Estimated by a model fitted to DFT

crystal & symmetry & system & method & result \\
\hline
HfO2 & Pca21 & W on Hf's site next to a vacancy of Hf & ML-predicted HSE06 & pairing energy (neutral pair from neutral constituents, positive if bound) 4.12 eV \\
4H-SiC & #186 & defect pair of Se at the C position and Sn at the C position & ML-estimated HSE06 & pairing energy ((Se(C)–Sn(C))⁺¹ formed from Se(C)⁺¹ + Sn(C)⁰, positive if bound) -0.1 eV \\